Rough figures, taken from calculations and perturbed at random

monoclinic HfZrO4 (hafnium zirconate) in Pc, No. 7, substitutional La on the Zr site next to substitutional Ta on the Hf site (LaZr–TaHf), alloy in an ordered configuration
functional: approximate HSE06 hybrid DFT
E(0/+1) - E_VBM: 0.63 eV

β-carborundum, substitutional O on the C site next to substitutional P on the Si site (OC–PSi)
functional: approximate HSE06 hybrid DFT
E(+1/+2) - E_VBM: 0.53 eV

alpha-Al2O3 in R-3c, Ga on Al's site next to Zn on Al's site
functional: approximate HSE06 hybrid DFT
E(−1/0) - E_VBM: 1.23 eV

alpha-gallium mononitride, substitutional Cd on the Ga site next to a N monovacancy (CdGa–VN)
functional: approximate HSE06 hybrid DFT
E(0/+2) - E_VBM: 0.14 eV

zinc-blende GaP in F-43m, Si on Ga's site next to a vacancy of Ga
functional: approximate HSE06 hybrid DFT
remark: Si_Ga–v_Ga can rearrange into a lower defect
E(−1/0) - E_VBM: 0.6 eV

cubic yttrium sesquioxide, O monovacancy next to an O monovacancy (VO–VO)
functional: approximate HSE06 hybrid DFT
E(0/+1) - E_VBM: 4.42 eV

monoclinic zirconium(IV) oxide, substitutional F on the O site next to an O monovacancy (FO–VO)
functional: approximate HSE06 hybrid DFT
E(+2/+3) - E_VBM: 3.65 eV

monoclinic gallium sesquioxide, substitutional Li on the Ga site next to substitutional Zr on the Ga site (LiGa–ZrGa)
functional: approximate HSE06 hybrid DFT
E(0/+1) - E_VBM: 0.57 eV